- Rb₄PtSe [P4/mmm, #123]: ML-r2SCAN+rVV10 hole effective mass in the ab plane 12.6 m₀
- MgVGa₆Te₆S₅ [Pm, #6]: ML-r2SCAN+rVV10 density ρ 4.59 g cm⁻³